# Estimates from a network trained on simulations for known or invented materials (not simulated directly)

ML-r2SCAN+rVV10 gives Mg5As2O2 (P-1) a Debye temperature of 459 K.